Surrogate-model predictions for known or invented materials (not simulated directly):

Calculations on a-(Ta2O5)0.69(Sc2O3)0.31 with ML-r2SCAN meta-GGA (remark: a learned potential made the glass) yield a low-frequency dielectric constant of 19.
Calculations on PbTiO3/KTa0.5Nb0.5O3 (substrate: BaSn0.25Ti0.75O3(001)) with an ML model of a dielectric-dependent hybrid + spin-orbit coupling (remark: this method failed a lab check) yield a VBO (first layer − the second layer) of 1.0 eV.
Calculations on amorphous Sc0.7Y0.3O1.5 on SiGe with ML-r2SCAN with hybrid band edges (remark: a learned potential made the glass; this method failed a lab check) yield a CBO (insulator minus the semiconductor) of 2.1 eV.
Calculations on monoclinic La2Ni2Ge (C2) with ML-r2SCAN meta-GGA yield a bulk modulus B_0 of 76 GPa.
Calculations on HfTe3 (001) on top of Ti3AlC (110), coincidence cell 2 with ML-r2SCAN+rVV10 (remark: this method failed a lab check) yield a work of separation W_sep of 2.6 J/m².
Calculations on monoclinic K2LaTl3Ag2F12 (P2/m) (T/K = 300) with ML-r2SCAN meta-GGA yield an isotope-pure lattice thermal conductivity (LTC) of 0.5 W/(m K).
Calculations on trigonal Ba2PoI2 (P-3m1) with ML-r2SCAN+rVV10 yield a CBM effective mass of 0.5 m₀.
Calculations on the (0 0 1) facet of orthorhombic rubidium tetrathiophosphate (Pnma) with ML-r2SCAN+rVV10 yield a surface formation energy of 0.3 J/m².